At the ML-r²SCAN with HSE06 band edges level, Nb6C5 on GaN(000-1) (remark: this method failed a lab check) shows a Schottky barrier height for holes of 2.57 eV.

At the ML-r²SCAN with HSE06 band edges level, Ti2AlC on AlN(0001) (remark: this method failed a lab check) shows a Schottky barrier height for holes of 2.72 eV.

At the ML-r²SCAN with HSE06 band edges level, CrB on Ge(001) (remark: this method failed a lab check) shows a Schottky barrier height for holes of 0.05 eV.

At the ML-r²SCAN with HSE06 band edges level, MgEr on InAlAs2(001) (remark: this method failed a lab check; 4f levels left out) shows a Schottky barrier height for holes of 1.19 eV.

According to ML-r²SCAN with HSE06 band edges, palladium monotelluride on top of β-Ga₂O₃(001) (remark: this method failed a lab check) has a Schottky barrier height for holes of 2.83 eV.

According to ML-r²SCAN with HSE06 band edges, PtZn on top of silicon(110) (remark: this method failed a lab check) has a Schottky barrier height for holes of 0.49 eV.

According to ML-r²SCAN with HSE06 band edges, Ni₅Ga₃ on top of In₂AsP(001) (remark: this method failed a lab check) has a Schottky barrier height for holes of 0.73 eV.

At the ML-r²SCAN with HSE06 band edges level, YIn on top of silicon(100), with segregated La (remark: this method failed a lab check) shows a Schottky barrier height for holes of 0.93 eV.

At the ML-r²SCAN with HSE06 band edges level, rhodium monoarsenide on top of silicon(110) (remark: this method failed a lab check) shows a Schottky barrier height for holes of 0.53 eV.

According to ML-r²SCAN with HSE06 band edges, ZrRu on top of c-BN(110) (remark: this method failed a lab check) has a Schottky barrier height for holes of 2.93 eV.

At the ML-r²SCAN with HSE06 band edges level, Mo3Ga on AlGaN2(0001) (remark: this method failed a lab check) shows a Schottky barrier height for holes of 2.64 eV.

According to ML-r²SCAN with HSE06 band edges, VRh₃ on top of AlGaAs₂(110) (remark: this method failed a lab check) has a Schottky barrier height for holes of 0.86 eV.

At the ML-r²SCAN with HSE06 band edges level, MoNi₄ on top of zinc oxide (000-1) (remark: this method failed a lab check) shows a Schottky barrier height for holes of 2.26 eV.

According to ML-r²SCAN with HSE06 band edges, ScGa₂ on top of 6H-SiC(0001) (remark: this method failed a lab check) has a Schottky barrier height for holes of 1.98 eV.

At the ML-r²SCAN with HSE06 band edges level, Cr₃Ga on top of Ga₂AsSb(001) (remark: this method failed a lab check) shows a Schottky barrier height for holes of 0.23 eV.

According to ML-r²SCAN with HSE06 band edges, ditantalum boride on top of zinc sulfide (001) (remark: this method failed a lab check) has a Schottky barrier height for holes of 2.31 eV.

At the ML-r²SCAN with HSE06 band edges level, V₃Pt on top of H-terminated diamond(111) (remark: this method failed a lab check) shows a Schottky barrier height for holes of 0.76 eV.

At the ML-r²SCAN with HSE06 band edges level, YNi on F-terminated diamond(111) (remark: this method failed a lab check) shows a Schottky barrier height for holes of 4.76 eV.

According to ML-r²SCAN with HSE06 band edges, tungsten on top of zinc oxide (0001) (remark: this method failed a lab check) has a Schottky barrier height for holes of 3.00 eV.

At the ML-r²SCAN with HSE06 band edges level, iridium on top of 4H-SiC(0001) (remark: this method failed a lab check) shows a Schottky barrier height for holes of 1.13 eV.

According to ML-r²SCAN with HSE06 band edges, ZrCr₂ on top of silicon(111), with segregated O (remark: this method failed a lab check) has a Schottky barrier height for holes of 0.73 eV.

According to ML-r²SCAN with HSE06 band edges, Zr₂Rh on top of α-Ga₂O₃(0001) (remark: this method failed a lab check) has a Schottky barrier height for holes of 4.60 eV.

At the ML-r²SCAN with HSE06 band edges level, HfMo₂ on top of CdZnTe₂(110) (remark: this method failed a lab check) shows a Schottky barrier height for holes of 1.08 eV.

At the ML-r²SCAN with HSE06 band edges level, YGa₆ on top of AlGaN₂(000-1) (remark: this method failed a lab check) shows a Schottky barrier height for holes of 2.45 eV.

According to ML-r²SCAN with HSE06 band edges, molybdenum on top of AlGaN₂(10-10) (remark: this method failed a lab check) has a Schottky barrier height for holes of 2.45 eV.

At the ML-r²SCAN with HSE06 band edges level, HfNi2Si2 on GaN(0001) (remark: this method failed a lab check) shows a Schottky barrier height for holes of 2.75 eV.

At the ML-r²SCAN with HSE06 band edges level, TaPd3 on BP(110) (remark: this method failed a lab check) shows a Schottky barrier height for holes of 0.63 eV.

At the ML-r²SCAN with HSE06 band edges level, Nb2Se3 on H-terminated diamond(001) (remark: this method failed a lab check) shows a Schottky barrier height for holes of 0.52 eV.

According to ML-r²SCAN with HSE06 band edges, NbAu2 on SiGe(110) (remark: this method failed a lab check) has a Schottky barrier height for holes of 0.32 eV.

According to ML-r²SCAN with HSE06 band edges, TaCo₂Ga on top of zinc oxide (000-1) (remark: this method failed a lab check) has a Schottky barrier height for holes of 2.45 eV.

At the ML-r²SCAN with HSE06 band edges level, ZrNi₃ on top of c-BN(110) (remark: this method failed a lab check) shows a Schottky barrier height for holes of 2.78 eV.

According to ML-r²SCAN with HSE06 band edges, Ca₅Sb₃ on top of 3C-SiC(100) (remark: this method failed a lab check) has a Schottky barrier height for holes of 1.82 eV.